These calculated values have been blurred a little, so none is exact.

Checked the approximate r2SCAN (VASP, relaxed) segregation energy from the bulk for B for Si in plane 1 (site 1, with 2 Ge and 2 Si as neighbours) at a contact of amorphous Ti0.50(Si,Ge)0.50 on Si0.5Ge0.5, sample 13 and got about -0.29 eV.
Approximate r2SCAN (VASP, relaxed, k points: 4) puts the segregation energy from the bulk for a-Ni₀.₅₀Si₀.₅₀/Si (contact sample 3, dopant: B_Si, plane 2, site 2, NN: 4 Si) at -0.04 eV.
For the segregation energy from the bulk of the boron dopant occupying void site 1, next to 2 Co, in the amorphous Co₀.₅₀Si₀.₅₀ layer of a contact to silicon (sample 4), approximate HSE06+SOC yields 0.22 eV.
In the case of S for Si in plane 1 (site 2, with 2 Ti and 3 Si as neighbours) at a contact of amorphous Ti0.50Si0.50 on Si, sample 13, the segregation energy from the bulk from approximate r2SCAN (Ansatz, on VASP's structure) is -1.53 eV.
For Ga substituting for Ge in plane 5 (site 5, 3 Ge and 1 Si neighbors) at the a-Ti₀.₅₀(Si,Ge)0.50/Si₀.₅Ge₀.₅ interface, wide sample 3, the segregation energy from the bulk expected from approximate r2SCAN (VASP, relaxed, force limit: 0.01) is -0.23 eV.
